Approximate values: calculated results with some random noise added.

The approximate r2SCAN+rVV10 with HSE06 band edges data give the valence band lineup (C measured from Zn<sub>3</sub>Mo<sub>2</sub>O<sub>9</sub>) for Fd-3m C(110) on P21/m Zn3Mo2O9(001) as 0.51 eV.
The table lists the approximate r2SCAN+rVV10 with HSE06 band edges valence band lineup (HfO<sub>2</sub> measured from Tl<sub>2</sub>PtCl<sub>6</sub>) for HfO2(001) [Pbca] on top of cubic Tl2PtCl6(100) as -1.28 eV.
The approximate r2SCAN+rVV10 with HSE06 band edges data give the valence band lineup (CoO measured from HfSiO<sub>4</sub>) for Fm-3m CoO(100) on I41/amd HfSiO4(110) as about 2.8 eV.
Evaluating the valence band lineup (AgCd<sub>2</sub>GaS<sub>4</sub> measured from Ag<sub>2</sub>SiS<sub>3</sub>) for Pmn21 AgCd2GaS4(100) on P21/c Ag2SiS3(001) with approximate r2SCAN+rVV10 with HSE06 band edges gives 0.3 eV.
Method: approximate r2SCAN+rVV10 with HSE06 band edges; property: valence band lineup (Mg<sub>2</sub>NF measured from PbTiO<sub>3</sub>); structure: PbTiO<sub>3</sub>(210) [P4mm] with a Mg<sub>2</sub>NF(001) [I4<sub>1</sub>/amd] overlayer; value: 0.28 eV.
Based on approximate r2SCAN+rVV10 with HSE06 band edges, the valence band lineup (SrMg<sub>2</sub>N<sub>2</sub> measured from ZnRh<sub>2</sub>O<sub>4</sub>) for ZnRh<sub>2</sub>O<sub>4</sub>(111) [Fd-3m] with a SrMg<sub>2</sub>N<sub>2</sub>(0001) [P-3m1] overlayer is estimated at about 1.09 eV.
The table lists the approximate r2SCAN+rVV10 with HSE06 band edges valence band lineup (AlAs measured from CeO<sub>2</sub>) for CeO<sub>2</sub>(110) [Fm-3m] with an AlAs(110) [F-43m] overlayer as about 2.63 eV.
For reference, the approximate r2SCAN+rVV10 with HSE06 band edges valence band lineup (SnS<sub>2</sub> measured from Zn<sub>2</sub>V<sub>2</sub>O<sub>7</sub>) for Zn<sub>2</sub>V<sub>2</sub>O<sub>7</sub>(021) [C2/m] with a SnS<sub>2</sub>(0001) [P-3m1] overlayer is 1.48 eV.
If you need the valence band lineup (Cu<sub>3</sub>VSe<sub>4</sub> measured from CeO<sub>2</sub>) for P-43m Cu3VSe4(110) on Fm-3m CeO2(110), approximate r2SCAN+rVV10 with HSE06 band edges gives 2.0 eV.
Applied to Ba<sub>2</sub>ZrO<sub>4</sub>(001) [I4/mmm] with a SrO(100) [Fm-3m] overlayer, approximate r2SCAN+rVV10 with HSE06 band edges gives the valence band lineup (SrO measured from Ba<sub>2</sub>ZrO<sub>4</sub>) as 0.1 eV.
The value we adopt for the approximate r2SCAN+rVV10 with HSE06 band edges valence band lineup (AlInP<sub>2</sub> measured from CaTe) of CaTe(100) [Fm-3m] with an AlInP<sub>2</sub>(001) [P-4m2] [zincblende (100)] overlayer is about -0.41 eV.
Note that the approximate r2SCAN+rVV10 with HSE06 band edges valence band lineup (HgCdTe<sub>2</sub> measured from ZnGeP<sub>2</sub>) for ZnGeP<sub>2</sub>(110) [I-42d] with a HgCdTe<sub>2</sub>(100) [P-4m2] [zincblende (110)] overlayer is -0.55 eV.
In the case of Cu<sub>2</sub>ZnSnS<sub>4</sub>(100) [I-4] with a MgGeN<sub>2</sub>(010) [Pna2<sub>1</sub>] overlayer, the valence band lineup (MgGeN<sub>2</sub> measured from Cu<sub>2</sub>ZnSnS<sub>4</sub>) from approximate r2SCAN+rVV10 with HSE06 band edges is -1.70 eV.
The predicted valence band lineup (CaS measured from Sb<sub>2</sub>Se<sub>3</sub>) for Sb<sub>2</sub>Se<sub>3</sub>(100) [Pnma] with a CaS(100) [Fm-3m] overlayer, using approximate r2SCAN+rVV10 with HSE06 band edges, is 0.13 eV.
Question: For FeF<sub>2</sub>(110) [P4<sub>2</sub>/mnm] with a BN(0001) [P6<sub>3</sub>/mmc] overlayer, what is the valence band lineup (BN measured from FeF<sub>2</sub>) in approximate r2SCAN+rVV10 with HSE06 band edges? Answer: about -0.66 eV.
